Crystal & Symmetry & Theory & Result \\
\hline
orthorhombic SrPb2Cl6 & Pnma & ML-r²SCAN+rVV10 shifted to the HSE06 gap & predicted blueshift of the absorption onset from the bandgap 0.16 eV \\
monoclinic Ca2Cu2Al3 & C2/m & ML-DFT (r2SCAN) & electron polaron mass 0.7 mₑ \\